Estimates from a network trained on simulations (not simulated directly):

formula  space group  method  result
CaZrO3  Pnma  ML-r²SCAN  ΔHf -3.6 eV per atom
Ho3NbO7  P21/c  ML-r²SCAN  isotopically pure average lattice thermal conductivity at room temperature (r2SCAN, BTE) 2.3 W/(m K)
K3Pb2PaTe6(001)  C2/m  ML-r²SCAN  surface formation energy 0.3 J m-2
CaHfNi2Sb2  P63cm  ML-HSE  estimated VBM–CBM gap 0.0 eV